Ca3BCNBr2 in Pnma by ML-r²SCAN → estimated least direct gap slope with log volume 0.75 eV
Y3Hf2Ga24Pd3 in P4/mmm by ML-r²SCAN → wavelength (dip in reflectance) 571 nm
Mg10NiO11 in P-1 by ML-r2SCAN+U → volume 9.26 Å³/atom
Y6Mg23Al in Fm-3m by ML-r²SCAN → elastic constant (C44) 38.1 GPa
LaRhSc2 in Pnma by ML-r²SCAN → rms Fermi velocity 1.85 ×10⁵ m/s
Y3HgNi in P2_1/m by ML-r²SCAN → lowest plasma frequency 1.72 eV
Cs3Eu(PO4)2 in P-3m1 by ML-r2SCAN shifted to the HSE06 gap → refractive index at 589 nm (across c) 1.73
Mg6Zn4Ga10Ni6Sn in R-3m by ML-r²SCAN → transverse sound speed 2.60 km/s